Estimates from a network trained on simulations for materials that may not exist.

Calculations on In4CuHo2O10 (#14) (at T = 300 K) with ML-r2SCAN yield a κ_L (isotopically pure) of 3.5 W/mK.